- intermetallic BaTi$_2$Tc$_3$ (01$\bar{1}$2) (P3m1): ML-r²SCAN work function 2.95 eV
- a-La$_{0.69}$Ga$_{0.31}$O$_{1.5}$: ML-HSE06 (remark: a learned potential made the glass) predicted gap with tail states 4.72 eV
- intermetallic Ti$_4$TaNb$_2$ (P$\bar{1}$): ML-r²SCAN plasma energy in r2SCAN 3.34 eV
- amorphous Ni47N19W34: ML-r²SCAN (remark: a learned potential made the glass) density 13.05 g/cm³
- Mg$_3$Be$_3$Ga$_4$Te$_8$S$_4$ (R$\bar{3}$m): ML-HSE06 predicted band gap 1.45 eV
- Cu$_2$In$_3$Ge (copper indium germanide) (P$\bar{4}$m2): ML-r²SCAN energy of formation 0.00 eV per atom
- tetragonal HfO$_2$(001) deposited on monoclinic MgV$_2$O$_6$(001), coincidence cell 3: ML-r2SCAN+rVV10 (remark: this method failed a lab check) work of separation 1.26 J/m²
- CsYS$_2$ (cesium yttrium sulfide) (R$\bar{3}$m), temperature: 300 K: ML-r2SCAN+rVV10 isotopically pure lattice thermal conductivity 4.2 W/(m K)
- Mo$_2$B on a SiGe(100) substrate: ML-r2SCAN with HSE06 band edges (remark: this method failed a lab check) electron barrier 0.64 eV
- NiZnO2 (P-4m2), at 300 K: ML-r²SCAN isotopically pure lattice thermal conductivity 49 W/(m K)
- body-centered cubic Ta, dilute limit of Sr doping: ML-r²SCAN heat of solution from its element 4.22 eV
- CdZn$_4$Te$_4$Se (Imm2), I-on-Se substitution (I$_\text{Se}$), under the most favorable growth conditions for the defect: ML-r2SCAN+rVV10 with HSE06 band edges (remark: further charges may be stable) formation energy with Fermi level in mid gap 0.67 eV